Approximate values: calculated results with some random noise added.

Method: approximate r2SCAN; property: lowest energy found relative to the nearest-neighbour configuration for defects 3.73 Å apart in charge state +1; structure: the arsenic-germanium pair (As_N–Ge_Ga) in wurtzite gallium nitride (P63mc); value: about -0.14 eV.
The approximate r2SCAN prediction for the lowest energy found relative to the nearest-neighbour configuration for defects 4.01 Å apart in charge state 0 of the boron-antimony pair (B_Ge–Sb_Ge) in α-germanium is 0.21 eV.
According to approximate r2SCAN, the lowest energy found relative to the nearest-neighbour configuration for defects 5.91 Å apart in charge state -2 for the cadmium-cadmium pair (Cd_In–Cd_In) in ZB indium phosphide equals about -0.1 eV.
As for the gallium-vacancy pair (Ga_Mg–Vac_O) in periclase (magnesium oxide), the lowest energy found relative to the nearest-neighbour configuration for defects 3.64 Å apart in charge state +3 with approximate r2SCAN comes out at about -0.42 eV.
Density functional theory with approximate r2SCAN puts the lowest energy found relative to the nearest-neighbour configuration for defects 3.85 Å apart in charge state -1 for the calcium-yttrium pair (Ca_Al–Y_Al) in α-aluminum oxide (R-3c) at 0.2 eV.
With approximate r2SCAN, the lowest energy found relative to the nearest-neighbour configuration for defects 3.57 Å apart in charge state -1 for the fluorine-strontium pair (F_O–Sr_Hf) in baddeleyite-type hafnia is about 0.5 eV.
For the calcium-niobium pair (Ca_Hf–Nb_Hf) in monoclinic hafnia, we find the approximate r2SCAN lowest energy found relative to the nearest-neighbour configuration for defects 4.54 Å apart in charge state -1 to be about 0.53 eV.
In the case of the hafnium-vacancy pair (Hf_In–Vac_O) in bixbyite indium(III) oxide, the lowest energy found relative to the nearest-neighbour configuration for defects 3.83 Å apart in charge state +3 from approximate r2SCAN is about -0.32 eV.
When the aluminum-carbon pair (Al_Si–C_Si) in β-silicon nitride is treated with approximate r2SCAN, the lowest energy found relative to the nearest-neighbour configuration for defects 3.89 Å apart in charge state -1 is about 0.36 eV.
Density functional theory with approximate r2SCAN puts the lowest energy found relative to the nearest-neighbour configuration for defects 4.18 Å apart in charge state -3 for the carbon-yttrium pair (C_O–Y_Zr) in monoclinic HZO (Pc, ordered alloy structure) at -0.28 eV.
The lowest energy found relative to the nearest-neighbour configuration for defects 5.07 Å apart in charge state -1 obtained with approximate r2SCAN for the chlorine-vacancy pair (Cl_Te–Vac_Zn) in zinc-blende ZnTe is 0.31 eV.
